Estimates from a network trained on simulations for known or invented materials

Formula & Space group & Method & Stiffness matrix element C$_{44}$ [GPa] \\
\hline
Dy$_{3}$GaSn$_{4}$ & P$\bar{6}$, No. 174 & ML-r2SCAN & 42.9 \\
Ga$_{3}$VO$_{7}$ & Cmcm, No. 63 & ML-r2SCAN & 75.8 \\
Ni$_{6}$Si$_{5}$ & P2$_{1}$/m, No. 11 & ML-r2SCAN & 102.3 \\
PdCu$_{6}$Zn$_{2}$ & C2/m, No. 12 & ML-r2SCAN & 76.4 \\